Estimates for ideal, clean interfaces

cerium(001) on magnesium titanate (0001)
functional: estimated r2SCAN+rVV10
remark: this method failed a lab check: a work of adhesion's change between two substrates
work of separation: 1.63 J/m²

palladium(100)/SrHg(111) interface
functional: estimated r2SCAN+rVV10
work of separation: 2.83 J/m²

MnIr(110)/titanium disilicide (010) (Cmcm) interface
functional: estimated r2SCAN+rVV10
work of separation: 4.23 J/m²

ScNi$_{2}$(111)/Nb$_{4}$AlC$_{3}$(0001) interface
functional: estimated r2SCAN+rVV10
work of separation: 4.6 J/m²

Pm-3m TbMg(100) on Pnma IrGe(001)
functional: estimated r2SCAN+rVV10
work of separation: 3.64 J/m²

Fm-3m Pb(110) on Pna21 MgSiN2(010)
functional: estimated r2SCAN+rVV10
remark: this method failed a lab check: work of separation
work of separation: 0.78 J/m²

tetragonal yttrium disilicide (101)/platinum manganese (110) interface
functional: estimated r2SCAN+rVV10
work of separation: 3.08 J/m²

Ca$_{2}$AsI(0001)/copper selenophosphate (010) interface
functional: estimated r2SCAN+rVV10
work of separation: 0.23 J/m²

PtAl(100)/RbLaO$_{2}$(10$\bar{1}$4) interface
functional: estimated r2SCAN+rVV10
remark: this method failed a lab check: work of separation
work of separation: 1.04 J/m²

palladium diarsenide (111)/copper dialuminide (110) interface
functional: estimated r2SCAN+rVV10
work of separation: 2.44 J/m²

Ti$_{4}$O$_{5}$(101)/ThNi$_{2}$(10$\bar{1}$0) interface
functional: estimated r2SCAN+rVV10
work of separation: 3.91 J/m²

nickel monosilicide (001)/mercuric fluoride (111) interface
functional: estimated r2SCAN+rVV10
remark: this method failed a lab check: work of separation
work of separation: 2.81 J/m²

NbIr(100)/molybdenum trioxide (100) interface
functional: estimated r2SCAN+rVV10
remark: this method failed a lab check: work of separation
work of separation: 3.43 J/m²

lithium(100)/YGe$_{3}$(021) interface
functional: estimated r2SCAN+rVV10
work of separation: 1.9 J/m²

Cu(001) on ReO3(110) (rhenium trioxide structure)
functional: estimated r2SCAN+rVV10
remark: this method has passed no lab check, and failed one on pairs that react
work of separation: 1.06 J/m²

Fd-3m HfMo2(100) on Fd-3m NdMg2(100)
functional: estimated r2SCAN+rVV10
work of separation: 3.11 J/m²

strontium nitride bromide (10$\bar{1}$4)/gallium(II) sulfide (0001) interface
functional: estimated r2SCAN+rVV10
work of separation: 0.41 J/m²

ruthenium aluminide (110) on tellurium dioxide (101)
functional: estimated r2SCAN+rVV10
remark: this method failed a lab check: a work of adhesion's change between two substrates
work of separation: 1.25 J/m²

dysprosium dihydride (110)/LiTa$_{3}$O$_{8}$(110) interface
functional: estimated r2SCAN+rVV10
remark: this method failed a lab check: work of separation
work of separation: 1.71 J/m²

IrGe$_{4}$(10$\bar{1}$0)/α-W(110) interface
functional: estimated r2SCAN+rVV10
work of separation: 3.67 J/m²

KLaTe$_{2}$(01$\bar{1}$2)/hexagonal cadmium selenide (10$\bar{1}$0) interface
functional: estimated r2SCAN+rVV10
work of separation: 0.31 J/m²

Ta$_{3}$B$_{2}$(110)/lanthanum monoselenide (100) interface
functional: estimated r2SCAN+rVV10
work of separation: 2.46 J/m²

Pd$_{3}$Te$_{2}$(010)/potassium tantalate (110) interface
functional: estimated r2SCAN+rVV10
remark: this method failed a lab check: work of separation
work of separation: 0.93 J/m²

beryllium(0001) on ditantalum silicide (112)
functional: estimated r2SCAN+rVV10
remark: this method has passed no lab check, and failed one on pairs that react
work of separation: 3.35 J/m²